Within ML-HSE, triclinic Cr11BaO24 (P1, No. 1) is found to have a predicted energy band gap of 1.48 eV.

K8NaMgGe4IrCl22 (Pm) was studied in ML-DD-r2SCANH with spin-orbit coupling, where its predicted energy band gap equals 4.25 eV.